Surrogate-model predictions

crystal & method & W$_{sep}$ [J m⁻²] \\
\hline
P42/mnm MoO2(001) on R-3m PdCoO2(0001) & ML-r2SCAN+rVV10 & 2.81 \\
DyH$_{2}$(111) [Fm$\bar{3}$m] on HfN(100) [Fm$\bar{3}$m] & ML-r2SCAN+rVV10 & 1.79 \\
NiGe(001) [Pnma] on ZrGe(001) [Pnma] & ML-r2SCAN+rVV10 & 2.1 \\
Ta$_{2}$N(0001) [P$\bar{3}$1m] on ZrB$_{2}$(10$\bar{1}$1) [P6/mmm] & ML-r2SCAN+rVV10 & 4.78 \\